# Machine-learning estimates for possibly hypothetical materials

Crystal, Symmetry, Theory, Hole mass [m_e]
BeZn2Cd2Se5, "P2/m, no. 10", ML-r²SCAN+rVV10, 0.72
Fr2RbTaTe4, "I-42m, no. 121", ML-r²SCAN+rVV10, 1.12